Estimated by a model fitted to DFT

Ni3Ge(111)/CaCO3(0001) interface / estimated r2SCAN+rVV10 (remark: this method failed a lab check: work of separation) / work of interfacial separation: 0.71 J/m2
Pnma Ir2Si(100) on P63/mmc MoSe2(0001) / estimated r2SCAN+rVV10 (remark: this method failed a lab check: work of separation) / work of interfacial separation: 1.38 J/m2